# Machine-learning estimates (not simulated directly)

Q: What does ML-r²SCAN give for the (100) surface of K2Na2B10O17 (C2/c)?
A: The ionization energy is 5.96 eV.

Q: What does ML-r²SCAN+rVV10 give for Te3 Y2 (103) (No. 70)?
A: The ionization energy is 5.19 eV.

Q: What does ML-r²SCAN+rVV10 give for ordered CsIn2Ga0.5Al0.5Sb2Te2 (001) (No. 111)?
A: The ionization energy is 1.79 eV.

Task: estimate the ML-r²SCAN result for Fe1 Sr1 Te2 (112) (No. 123).
Answer: ionization energy 4.17 eV

Task: estimate the ML-r²SCAN result for Bi8 K1 Na14 O45 Sb7 (11-1) (No. 13).
Answer: ionization energy 5.64 eV

Task: estimate the ML-r²SCAN result for Cu1 In1 Se4 Tb2 (130) (No. 63) (remark: 4f levels left out).
Answer: ionization energy 4.46 eV

Q: What does ML-r²SCAN+rVV10 give for Ge1 I1 S1 (100) (No. 12)?
A: The ionization energy is 5.83 eV.

Task: estimate the ML-r²SCAN+rVV10 result for N (311) (No. 227).
Answer: ionization energy 8.50 eV

Q: What does ML-r²SCAN+rVV10 give for the (11-20) surface of AlGeSe (P63mc)?
A: The ionization energy is 5.16 eV.

Q: What does ML-r²SCAN+rVV10 give for Ba1 Sb2 V2 (010) (No. 2)?
A: The ionization energy is 3.33 eV.

Q: What does ML-r²SCAN+rVV10 give for Ag1 As1 Mo1 O6 (120) (No. 33)?
A: The ionization energy is 7.04 eV.

Task: estimate the ML-r²SCAN result for In1 O2 Rb1 (110) (No. 33).
Answer: ionization energy 3.49 eV

Task: estimate the ML-r²SCAN result for the (0001) surface of PtGe23N32 (R-3m).
Answer: ionization energy 6.13 eV

Q: What does ML-r²SCAN give for the (1-12) surface of Ga7RhO12 (P-1)?
A: The ionization energy is 5.89 eV.

Task: estimate the ML-r²SCAN+rVV10 result for Al3 Cd1 P2 Se2 (001) (No. 115).
Answer: ionization energy 4.55 eV

Q: What does ML-r²SCAN+rVV10 give for Br2 Mo2 S1 (100) (No. 63)?
A: The ionization energy is 5.10 eV.

Task: estimate the ML-r²SCAN+rVV10 result for C17H16INO2 (10-1) (No. 4).
Answer: ionization energy 5.32 eV

Task: estimate the ML-r²SCAN result for the (001) surface of Ca2Sc2Te5 (Cmce).
Answer: ionization energy 5.14 eV

Task: estimate the ML-r²SCAN result for As1 Cs1 O3 (0001) (No. 148).
Answer: ionization energy 3.68 eV

Task: estimate the ML-r²SCAN result for the (102) surface of Ga3BSb4 (I-42m).
Answer: ionization energy 4.68 eV

Q: What does ML-r²SCAN+rVV10 give for Cu1 P1 S3 (110) (No. 136)?
A: The ionization energy is 5.53 eV.

Task: estimate the ML-r²SCAN+rVV10 result for the (001) surface of Sr4SnI4 (C2/m).
Answer: ionization energy 3.55 eV

Q: What does ML-r²SCAN+rVV10 give for the (110) surface of ZnZrN2 (I-42d)?
A: The ionization energy is 4.30 eV.

Q: What does ML-r²SCAN give for the (01-11) surface of BeSb2O6 (P321)?
A: The ionization energy is 7.35 eV.